| formula | symmetry | functional | theoretical density [g/cm³] |
|---|---|---|---|
| C6H4SnCa2 | P21/c | ML-r2SCAN+rVV10 | 2.74 |
| MgAl3B3C5 | R3c, rhombohedral | ML-r2SCAN | 2.66 |
| BiS2 | C2/m, monoclinic | ML-r2SCAN+rVV10 | 6.25 |
| WRuAl | Cmcm | ML-r2SCAN | 12.1 |